Approximate values: calculated results with some random noise added.

If approximate r2SCAN is used for a complex of a Ta-for-Hf substitution and a C-for-O substitution in o-HfO2 (Pca21) (remark: C_O–Ta_Hf(+7) may not be converged), the resulting metastable transition level above valence band (+7/+6) is about 1.50 eV.
Approximate HSE06 + spin-orbit coupling predicts the electron barrier from the first layer into the second for the Hg0.1875Zn0.8125S0.8125Te0.1875/Ge heterojunction, pseudomorphic on Ge(110) (remark: this method failed a lab check: barrier for electrons) to be about 0.26 eV.
Q: What is the approximate HSE06 metastable transition level above valence band (0/-1) for Ge on Al's site in wurtzite AlN (P63mc)? A: about 4.25 eV.
For a complex of a N-for-O substitution and an In-for-Hf substitution in baddeleyite-type HfO2, the metastable transition level above valence band (+3/+2) at the approximate r2SCAN level of theory is about 0.91 eV.
Within approximate HSE06, the partition energy (inside In0.25Ga0.75As less inside GaAs) for In0.25Ga0.75As on (001) GaAs with S substitution for As at the interface (1.56×10¹⁴ per cm²) comes to about -0.28 eV.
With approximate r2SCAN+rVV10 with HSE06 band edges, the electron barrier from the lower sheet into the upper for monolayer LaOBr stacked on monolayer WSSe is 1.1 eV.
According to approximate r2SCAN, the segregation energy (from the interior of Si0.5Ge0.5) for Be in place of Ge or Si at the interface of Si0.5Ge0.5 on Ge(001) (1.55×10¹⁴ per cm²) (remark: the alloy is an ordered stand-in) equals about -0.48 eV.
Approximate r2SCAN puts the conduction band offset (In0.5Ga0.5As less InP) for the In0.5Ga0.5As/InP(001) interface at -0.39 eV.
If approximate r2SCAN is used for a Σ11(113) grain boundary in Cu with a vacancy at the tight site in a 2-fold supercell, the resulting segregation energy per defect is -0.2 eV.
Question: For vacancy-assisted diffusion of substitutional Ti on Pt sites in Pt (remark: The lowest form has the vacancy as far from the guest as the definition allows, so they may repel, and be kept together only by the definition), what is the migration barrier (in all three dimensions) in approximate r2SCAN? Answer: 1.7 eV.
The entry for Sn in a void of the film (site 1, with 7 Si as neighbours) at a contact of amorphous Mo0.33Si0.67 on Si, sample 3 records the approximate HSE06 + spin-orbit coupling shift of the electron barrier as -0.12 eV.
